ML-r2SCAN meta-GGA predicts that Co9Pt2Cu in P4/mmm has a plasma frequency of 5.88 eV.
ML-r2SCAN+rVV10 gives PH<sub>12</sub>C<sub>14</sub>SCl<sub>2</sub>O<sub>4</sub> in P-1, triclinic a hole effective mass of 8.6 mₑ.
ML-r2SCAN+rVV10 predicts that BiIrO3 in Fd-3m has a K<sub>0</sub> of 202 GPa.
ML-r2SCAN+rVV10 with HSE06 band edges gives Sb on the Cs site in CsSi<sub>27</sub>Sb<sub>3</sub> in Cmmm, orthorhombic (at the defect's most favorable μ limit) (remark: further charges may be stable) a defect formation energy at mid-gap of 1.54 eV.
ML-r2SCAN meta-GGA predicts that Hf<sub>7</sub>Sn<sub>7</sub>AsPIr<sub>8</sub>Ru<sub>7</sub> in P1, triclinic (absolute temperature 300 K) has an isotopically pure lattice thermal conductivity of 8.7 W/mK.
ML-r2SCAN+rVV10 gives amorphous GeO<sub>2</sub>-ZnO-SiO<sub>2</sub> (molar ratio 88:8:4) (remark: a learned potential made the glass) a material density of 3.70 g/cm^3.
ML-r2SCAN+U+rVV10 predicts that Na<sub>2</sub>MnBr<sub>2</sub>Cl<sub>2</sub> in Cmmm, orthorhombic has a conduction-band effective mass of 3.0 mₑ.
ML-r2SCAN meta-GGA predicts that amorphous ZnO–MgO–ZrO<sub>2</sub> (45 mol% ZnO, 32 mol% MgO, 23 mol% ZrO<sub>2</sub>) (remark: a learned potential made the glass) has a DC dielectric constant of 15.1.
ML-r2SCAN+rVV10 gives amorphous Hf37Y36Zr27 oxide (remark: a learned potential made the glass) an energy of formation of -3.77 eV per atom.
ML-r2SCAN+rVV10 predicts that amorphous N54Al46 at 1.807 g/cm³ (remark: a learned potential made the glass) has an energy of formation of -1.22 eV per atom.
ML-HSE06 hybrid DFT gives CsH<sub>2</sub>ICl<sub>2</sub> in P2<sub>1</sub>/m, monoclinic an electronic contribution to the dielectric constant of 2.72.
ML-r2SCAN+rVV10 predicts that RbZnBr<sub>3</sub> in Cmc2<sub>1</sub>, orthorhombic has a hole effective mass of 2.20 mₑ.
ML-r2SCAN meta-GGA gives a neutral S vacancy in Ca7Al4Cu7S20 in Pmm2 (S-rich) a defect formation enthalpy ΔH<sub>f</sub> of 0.34 eV.
ML-r2SCAN+rVV10 with HSE06 band edges gives rhombohedral CdBr<sub>2</sub>(0001) contacted by Pt(110), lattice match 2 (remark: this method failed a lab check) a barrier height Φ<sub>Bn</sub> of 0.48 eV.
ML-r2SCAN meta-GGA gives NdN in F-43m, cubic (temperature: 300) a directionally averaged lattice thermal conductivity κ<sub>l</sub> at 300 K for a monoisotopic composition (Peierls–Boltzmann equation, r2SCAN) of 55 W/mK.
ML-r2SCAN+rVV10 with HSE06 band edges gives hexagonal GaN(11-20) contacted by MnGa(001) (remark: this method failed a lab check) a barrier height Φ<sub>Bn</sub> of 1.13 eV.